Machine-learning estimates, not calculations

Crystal, Symmetry, System, Functional, Result
wurtzite AlN, -, extra Fe atom between lattice sites and an extra H atom between lattice sites side by side, ML-estimated HSE06, "complex binding energy, Fe_i(+2) + H_i(+1) → Fe_i–H_i(+3) -0.89 eV"
HfZrO4, Pc, "Ca_Hf-P_Hf pair, an ordered alloy", ML-HSE06, neutral-state association energy 3.98 eV
rutile TiO2, -, C atom occupying an O site next to a Sn atom occupying a Ti site, surrogate HSE06, binding energy (positive if they attract) (C_O(+4) + Sn_Ti(0) → C_O–Sn_Ti(+4)) 0.18 eV
monoclinic HfO2, P21/c, Li at a site normally held by Hf adjacent to N at a site normally held by O, estimated HSE06, binding energy (positive if they attract) (Li_Hf(-1) + N_O(-1) → Li_Hf–N_O(-2)) 1.42 eV
quartz (SiO2), P3221, C substituting for Si immediately neighbouring N at an interstitial site, ML-HSE06, defect-pair binding energy for C_Si(+1) + N_i(+1) → C_Si–N_i(+2) 1.79 eV
zircon-type ZrSiO4, -, Cl on O's site next to Li on Si's site, estimated HSE06, fixed-charge binding energy for Cl_O(+1) + Li_Si(-3) → Cl_O–Li_Si(-2) 2.41 eV
wurtzite ZnO, -, K on Zn's site next to a vacancy of Zn, surrogate HSE06, binding energy (positive if they attract) (K_Zn(-1) + v_Zn(-1) → K_Zn–v_Zn(-2)) 0.54 eV
α-Al2O3, -, "complex of F on the O site and an extra, interstitial O atom", surrogate HSE06, energy released by the reaction F_O(+1) + O_i(-2) → F_O–O_i(-1) 2.13 eV
cubic GaSb, -, As_Sb-Li_i pair, ML-estimated HSE06, neutral-state association energy -0.03 eV
InGaZnO4, P2/m, "Si on Ga's site next to Ta on Zn's site, an ordered alloy", surrogate HSE06, binding energy when E_F lies at the valence band's top -0.69 eV
monoclinic Ga2O3, -, complex of germanium replacing a gallium atom and a W_Ga substitution, surrogate HSE06, binding energy of the pair in charge state +3 -0.7 eV
diamond cubic Si, Fd-3m, "Se on Si's site next to interstitial vanadium (V, which isn't a vacancy)", ML-HSE06, pair binding energy (isolated defects minus complex) for neutral defects 1.23 eV